{"compound": "cubic K2Pt(110) deposited on cubic SrS(100)", "method": "ML-r2SCAN+rVV10", "remark": "this method failed a lab check", "work of separation [J/m2]": 0.47}
{"compound": "Sn(100) deposited on Si-ended La2SiO5(010) (X1 oxyorthosilicate structure)", "method": "ML-r2SCAN+rVV10 with HSE06 band edges", "electron barrier height [eV]": 2.24}
{"compound": "amorphous Zr64Y20Ti16 oxide", "method": "ML-r2SCAN+rVV10", "remark": "a learned potential made the glass", "modulus of elasticity [GPa]": 134}
{"compound": "RuTi2O", "space_group": "C2/m", "system": "(001) face", "method": "ML-RPBE", "E_ads(H) from RPBE [eV]": -0.54}